Estimates, from a fitted model

# ML-estimated specific resistance [μΩ cm]; ML-estimated highest phonon frequency [cm⁻¹]; ML-estimated bulk modulus B [GPa]; ML-estimated enthalpy of formation ΔH_f [eV/atom]
ScIrSi = 118 413 180 -1.16
Cu2Si = 10.8 339 134 -0.06
Ni17Se15 = 86 234 97 -0.37
Yb0.98Ca0.02Rh2Pb = 18.5 210 135 -0.56
La(Bi3Ru)4 = 265 188 79 -0.14
Ni5AlSn = 37.1 340 164 -0.35
Tb0.94Cd0.06Ni0.74Bi1.9 = 67 180 75 -0.58
La(Sb3Ir)4 (Im-3, No. 204) = 227 213 106 -0.47